Crystal, Space group, Case, Theory, Remark, Result
Ag2Al2Te3S, C2, (101) surface, an ML model of the study of adsorption in HSE06+D4 (starting from r²SCAN's structures), -, adsorption energy of O by HSE06+D4 0.3 eV
Ho5In2Sn2Ru2, "P-3, #147", -, ML-r²SCAN, -, plasma frequency 2.5 eV
CaMnSiS4, Cmcm, Si on S's site, ML-r²SCAN+rVV10 with HSE06 band edges, further charges may be stable, transition level above valence band (0/-1) 2.0 eV
a-Bi0.56Zn0.44O1.28, -, -, ML-r²SCAN, a learned potential made the glass, static dielectric constant 21
ZnTe(001)–Ru2B3 interface, -, -, ML-r²SCAN with HSE06 band edges, this method failed a lab check, electron barrier 1.2 eV
nickel, "P63/mmc, #194", tin dissolved at low concentration, ML-r²SCAN, -, heat of solution from its element 0.0 eV
Ir7Co6, "R-3m, #166", "cobalt–iridium anti-site defect pair, charge: 0", ML-r²SCAN, -, energy to exchange two nearby atoms -0.1 eV
Ca8Co5, "P21/c, #14", -, ML-r²SCAN, -, predicted band gap 0.0 eV
Li3Fe3Sb2Te2Br2, "Ama2, #40", -, ML-r²SCAN, -, electronic permittivity by r2SCAN 10
Tl(0001)/AgGaSe2(110) junction, -, -, ML-r²SCAN+rVV10, this method failed a lab check, work of separation 0.6 J/m²
AlGaSb2(001)–Re interface, -, -, ML-r²SCAN, -, interface energy 1.3 J/m²
TaZnSi(130) surface, "Cmcm, #63", -, ML-r²SCAN, -, work function 4.4 eV